Surrogate-model predictions

Compound; Functional; Remark; Result
film of Cr₂AlC (0001) on Cu₃Sn (100); ML-r²SCAN+rVV10; -; work of interfacial separation 4.2 J/m²
Al3Sc(111) on MgO(110) (rock salt structure); ML-r²SCAN+rVV10; this method failed a lab check: a work of adhesion's change between two substrates; work of separation (WoS) 1.7 J/m²